Surrogate-model predictions

crystal, space group, case, method, result
beta-gallium oxide, -, Ni–Sr defect pair (Ni_i–Sr_Ga), ML-predicted HSE06, pair binding energy for Sr_Ga (q = 0) + Ni_i (q = +2) → (Sr_Ga-Ni_i) (q = +2) (positive means attraction) 0.47 eV
4H-silicon carbide, P63mc, Zn–Ga defect pair (Zn_Si–Ga_Si), estimated HSE06, pair binding energy for neutral defects (positive means attraction) 0.28 eV
rhombohedral lanthanum aluminate, R-3c, N–Ge defect pair (N_O–Ge_Al), estimated HSE06, pair binding energy for Ge_Al (q = +1) + N_O (q = -1) → (Ge_Al-N_O) (q = 0) (positive means attraction) 0.56 eV
InGaZnO4 (IGZO), P2/m, "Ca–Al defect pair (Ca_Zn–Al_Ga), chemically ordered alloy", surrogate HSE06, pair binding energy for Al_Ga (q = 0) + Ca_Zn (q = 0) → (Al_Ga-Ca_Zn) (q = 0) (positive means attraction) 0.01 eV
sinoite (disilicon dinitride oxide), -, Mn–O defect pair (Mn_i–O_N), estimated HSE06, pair binding energy for O_N (q = 0) + Mn_i (q = 0) → (O_N-Mn_i) (q = 0) (positive means attraction) 2.29 eV
theta-alumina, -, Sn–C defect pair (Sn_Al–C_O), surrogate HSE06, pair binding energy for C_O (q = +3) + Sn_Al (q = +1) → (C_O-Sn_Al) (q = +4) (positive means attraction) -1.17 eV
tetragonal germanium dioxide, -, Zr–Sb defect pair (Zr_Ge–Sb_Ge), estimated HSE06, pair binding energy for neutral defects (positive means attraction) 0.05 eV
wurtzite GaN, P63mc, interstitial F next to interstitial Li, ML-estimated HSE06, pair binding energy for neutral defects (positive means attraction) 3.43 eV
c-silicon, -, Cu–Cr defect pair (Cu_i–Cr_Si), ML-HSE06, pair binding energy for Cr_Si (q = 0) + Cu_i (q = +1) → (Cr_Si-Cu_i) (q = +1) (positive means attraction) 0.5 eV
ferroelectric orthorhombic hafnium oxide, -, vacancy–W defect pair (V_Hf–W_Hf), surrogate HSE06, pair binding energy for W_Hf (q = +2) + V_Hf (q = -4) → (W_Hf-V_Hf) (q = -2) (positive means attraction) 2.05 eV
ordered Hf0.5Zr0.5O2, Pc, "Fe–Mn defect pair (Fe_i–Mn_Hf), chemically ordered alloy", estimated HSE06, pair binding energy for Mn_Hf (q = -1) + Fe_i (q = +1) → (Mn_Hf-Fe_i) (q = 0) (positive means attraction) 1.26 eV
CaF2, Fm-3m, Ag on Ca's site next to Te on F's site, ML-HSE06, pair binding energy for Ag_Ca (q = 0) + Te_F (q = +2) → (Ag_Ca-Te_F) (q = +2) (positive means attraction) 2.78 eV
cubic Y2O3, Ia-3, Mg on Y's site next to Ti on Y's site, ML-predicted HSE06, pair binding energy for Mg_Y (q = -1) + Ti_Y (q = +1) → (Mg_Y-Ti_Y) (q = 0) (positive means attraction) 0.48 eV
cubic boron arsenide, -, Ti–Li defect pair (Ti_B–Li_B), ML-predicted HSE06, pair binding energy for Li_B (q = 0) + Ti_B (q = +1) → (Li_B-Ti_B) (q = +1) (positive means attraction) 0.49 eV
cubic indium oxide, -, Li–Al defect pair (Li_In–Al_In), estimated HSE06, pair binding energy for Al_In (q = 0) + Li_In (q = -2) → (Al_In-Li_In) (q = -2) (positive means attraction) 0.03 eV
zinc-blende GaP, F-43m, Sn on Ga's site next to interstitial Cr, ML-predicted HSE06, pair binding energy for Sn_Ga (q = +1) + Cr_i (q = +1) → (Sn_Ga-Cr_i) (q = +2) (positive means attraction) -0.37 eV
zincblende zinc selenide, F-43m, Mg–Cl defect pair (Mg_Zn–Cl_Se), ML-estimated HSE06, pair binding energy for neutral defects (positive means attraction) 0.25 eV
wurtzite aluminum nitride, -, N–vacancy defect pair (N_i–V_Al), ML-predicted HSE06, pair binding energy for V_Al (q = -1) + N_i (q = 0) → (V_Al-N_i) (q = -1) (positive means attraction) 3.51 eV
zincblende gallium arsenide, F-43m, C–Ga defect pair (C_i–Ga_As), estimated HSE06, pair binding energy for Ga_As (q = -2) + C_i (q = 0) → (Ga_As-C_i) (q = -2) (positive means attraction) 0.9 eV
zinc-blende GaSb, F-43m, C on Sb's site next to N on Sb's site, estimated HSE06, pair binding energy for neutral defects (positive means attraction) -0.19 eV
monoclinic zirconia, P21/c, Co–Re defect pair (Co_i–Re_Zr), ML-predicted HSE06, pair binding energy for Re_Zr (q = -2) + Co_i (q = 0) → (Re_Zr-Co_i) (q = -2) (positive means attraction) 1.04 eV
low quartz (silica), -, Na–P defect pair (Na_i–P_Si), ML-HSE06, pair binding energy for P_Si (q = -1) + Na_i (q = -1) → (P_Si-Na_i) (q = -2) (positive means attraction) 0.53 eV
tetragonal strontium titanate, -, Be–Mo defect pair (Be_i–Mo_Sr), ML-HSE06, pair binding energy for Mo_Sr (q = +4) + Be_i (q = +2) → (Mo_Sr-Be_i) (q = +6) (positive means attraction) 0.17 eV
CuAu-I ordered In0.5Ga0.5As, -, "complex of a vanadium interstitial and substitutional W on the Ga site, chemically ordered alloy", surrogate HSE06, pair binding energy for neutral defects (positive means attraction) 0.35 eV
Cu2O (cuprous oxide), Pn-3m, Ni–K defect pair (Ni_i–K_i), ML-HSE06, pair binding energy for Fermi energy at the valence band edge (positive means attraction) -0.63 eV
beta-silicon nitride, -, Ge–Ga defect pair (Ge_Si–Ga_Si), surrogate HSE06, pair binding energy for Fermi energy at the valence band edge (positive means attraction) -0.02 eV
wurtzite zinc oxide, P63mc, Mn–Nb defect pair (Mn_i–Nb_Zn), ML-HSE06, pair binding energy for Nb_Zn (q = +1) + Mn_i (q = 0) → (Nb_Zn-Mn_i) (q = +1) (positive means attraction) 0.54 eV
diamond-cubic Ge, Fd-3m, Bi on Ge's site next to interstitial Li, ML-estimated HSE06, pair binding energy for Bi_Ge (q = +1) + Li_i (q = +1) → (Bi_Ge-Li_i) (q = +2) (positive means attraction) -0.28 eV
BN (boron nitride), F-43m, Mn–Li defect pair (Mn_i–Li_i), ML-HSE06, pair binding energy for Li_i (q = +1) + Mn_i (q = +1) → (Li_i-Mn_i) (q = +2) (positive means attraction) 0 eV
cubic cadmium telluride, -, B–As defect pair (B_Cd–As_Te), ML-estimated HSE06, pair binding energy for Fermi energy at the conduction band edge (positive means attraction) 0.48 eV
tungstenite (tungsten disulfide), P63/mmc, W–I defect pair (W_i–I_S), surrogate HSE06, pair binding energy for I_S (q = +1) + W_i (q = +1) → (I_S-W_i) (q = +2) (positive means attraction) -0.65 eV
2H-tungsten diselenide, -, C–N defect pair (C_i–N_Se), ML-estimated HSE06, pair binding energy for Fermi energy at mid-gap (positive means attraction) 2.56 eV